Machine-learning estimates, not calculations

When P6/mmm LaCu2(10-11) on P63/mmc Lu(10-10) is calculated with estimated r²SCAN+rVV10, the work per unit area to separate the interface into two free surfaces is 2.49 J/m². When P3121 GeO2(10-11) on P21/m HfS3(001) is calculated with estimated r²SCAN+rVV10, the work per unit area to separate the interface into two free surfaces is 0.29 J/m². We ran estimated r²SCAN+rVV10 on Mo3Te4 (10-11) [R-3]/FeNi3 (110) [Pm-3m] and found that its work per unit area to separate the interface into two free surfaces is 1.84 J/m². When WSi2 (101) [I4/mmm]/YSe (100) [Fm-3m] is calculated with estimated r²SCAN+rVV10, the work per unit area to separate the interface into two free surfaces is 2.12 J/m². When La (0001) [P6_3/mmc]/CaZn2As2 (0001) [P-3m1] is calculated with estimated r²SCAN+rVV10 (remark: this method failed a lab check: work of separation), the work per unit area to separate the interface into two free surfaces is 2.04 J/m². When La3TaO7 (001) [Cmcm]/Cu2GeSe3 (010) [Cc] is calculated with estimated r²SCAN+rVV10, the work per unit area to separate the interface into two free surfaces is 1.04 J/m². When P4/mmm Sr2Nb5O9(001) on Pnnm CaCl2(010) is calculated with estimated r²SCAN+rVV10 (remark: this method failed a lab check: work of separation), the work per unit area to separate the interface into two free surfaces is 0.82 J/m². We ran estimated r²SCAN+rVV10 on P63/mcm Sc5Ge3(10-10) on P63/mmc Ti(10-11) and found that its work per unit area to separate the interface into two free surfaces is 3.54 J/m². When CoS2 (100) [Pa-3]/TiAl3 (001) [I4/mmm] is calculated with estimated r²SCAN+rVV10, the work per unit area to separate the interface into two free surfaces is 2.73 J/m². We ran estimated r²SCAN+rVV10 on F-43m SiC(110) on I41/amd Mg2NF(001) and found that its work per unit area to separate the interface into two free surfaces is 2.17 J/m². When P-3m1 Sb2Te(0001) on Cmce BaSiN2(010) is calculated with estimated r²SCAN+rVV10 (remark: this method failed a lab check: work of separation), the work per unit area to separate the interface into two free surfaces is 0.46 J/m². We ran estimated r²SCAN+rVV10 on TiN (001) bonded to α-cristobalite-type SiO2 (111) (remark: this method failed a lab check: a work of adhesion's change between two substrates) and found that its reversible work per unit area to separate the interface into two free surfaces is 1.52 J/m². We ran estimated r²SCAN+rVV10 on MoSi2 (101) [I4/mmm]/CuAu (101) [P4/mmm] and found that its work per unit area to separate the interface into two free surfaces is 2.94 J/m². When I4/m Ga2Te5(100) on P-31m SrSb2O6(10-11) is calculated with estimated r²SCAN+rVV10, the work per unit area to separate the interface into two free surfaces is 0.38 J/m². When Ti5Al2C3 (0001) [R-3m]/Zr (10-11) [P6_3/mmc] is calculated with estimated r²SCAN+rVV10, the work per unit area to separate the interface into two free surfaces is 3.61 J/m². We ran estimated r²SCAN+rVV10 on TmAu (111) [Pm-3m]/TiN (100) [Fm-3m] and found that its work per unit area to separate the interface into two free surfaces is 1.67 J/m².